Calculated results with some random noise added

Calculations on the 1NN complex of C occupying one O site with one Y atom in place of a host Hf atom in m-HfO2 with approximate HSE06 (remark: C_O–Y_Hf(+5) has rearranged away from the named sites; C_O–Y_Hf(+5) may not be converged) yield a (+5/+3) level measured from the valence band maximum of 2.63 eV.